{"compound": "Sr(NH3)(HgH4)2", "space_group": "Pnma, orthorhombic", "method": "ML-DFT-r2SCAN", "conduction-band effective mass [m0]": 0.50}
{"compound": "C12H14Te2N2O8", "space_group": "P-1", "method": "ML-r²SCAN+rVV10", "conduction-band effective mass [m0]": 3.7}